Surrogate-model predictions

{"formula": "monoclinic ordered Hf₀.₅Zr₀.₅O₂", "sg": "Pc", "case": "complex formed by a vacant zirconium site and substitutional lutetium on the hafnium site, ordered arrangement of the alloy atoms", "xc": "estimated HSE06", "binding energy (positive if they attract) (Fermi level at the conduction band's bottom) [eV]": -0.44}
{"formula": "wurtzite ZnO", "sg": "P63mc", "case": "interstitial F next to interstitial Na", "xc": "surrogate HSE06", "binding energy (positive if they attract) (between neutral defects) [eV]": 2.72}
{"formula": "hafnon (HfSiO₄)", "case": "complex formed by substitutional beryllium on the silicon site and substitutional arsenic on the oxygen site", "xc": "surrogate HSE06", "remark": "shallow levels aren't counted", "transition level above valence band (-2/-3) [eV]": 4.61}
{"formula": "diamond cubic Si", "case": "complex formed by a lattice vacancy and a rhenium substitutional", "xc": "surrogate HSE06", "remark": "shallow levels aren't counted", "transition level above valence band (+1/0) [eV]": 0.67}